amorphous Al0.59Si0.41OxNy (N/(N+O) = 0.23) / ML-r²SCAN (remark: a learned potential made the glass) / E_form: -2.54 eV atom⁻¹
Mo3Sb4AsTe2 [I4/mmm, no. 139] / ML-r2SCAN+rVV10 / electron effective mass: 0.75 m0
Al2Zn2O5 [P2_1, no. 4], T = 300 K / ML-r²SCAN / lattice contribution to thermal conductivity in the isotopically pure limit: 12.9 W/(m K)
InZnAsTe [Pca2_1, no. 29] / ML-r2SCAN+rVV10 / bulk modulus B_0: 55 GPa